{"compound": "(001)-oriented tetragonal Cr₂RhPd₂ surface", "space_group": "P4/nmm, No. 129", "method": "an ML model of the study of adsorption in HSE06+D4 (starting from r2SCAN+rVV10's structures)", "adsorption energy of CO by HSE06+D4 [eV]": -1.53}
{"compound": "(001)-oriented triclinic W₅TcAs₁₂ surface", "space_group": "P1, No. 1", "method": "ML-RPBE", "adsorption energy of H by RPBE [eV]": -0.06}